These notes report only estimates from a machine-learned model of what the named methods would give, not calculations or measurements. Some random noise has been added.

Result for the Zr5Si3/Si(111) interface with the C_Si substitutional defect (remark: an idealized interface), estimated DFT-r2SCAN level, best-site segregation energy (interface minus semiconductor interior): about -1.8 eV.
Modelling Bi at a site normally held by Si where W meets Si(100) (remark: an idealized interface) with estimated DFT-r2SCAN, one finds that the dopant segregation energy is -1.14 eV.
Q: What is the estimated DFT-r2SCAN best-site segregation energy (interface minus semiconductor interior) for an interstitial Mn atom at the buried interface of SrGe-covered Si(110) (remark: an idealized interface)? A: about -1.6 eV.
The solute segregation energy (energy with the dopant at its preferred interface site less that with it in the semiconductor) that estimated DFT-r2SCAN assigns to an extra Ag atom between lattice sites at the interface between Pd3Sn and SiGe(100) (remark: an idealized interface) is -1.57 eV.
Note on the TaRu/Ge(100) heterointerface hosting a single Mg atom replacing Ge (remark: an idealized interface): dopant segregation energy (positive if the dopant prefers the semiconductor interior to every interface site) with estimated DFT-r2SCAN is -2.6 eV.
